Neural-network predictions for real and hypothetical materials.

Ba2AuHfIr5 (No. 36)
functional: ML-r²SCAN+rVV10
cohesive energy: 6.3 eV atom⁻¹

ErSi2Ir2Pt (No. 12)
functional: ML-r2SCAN meta-GGA
lowest plasmon frequency: 21 eV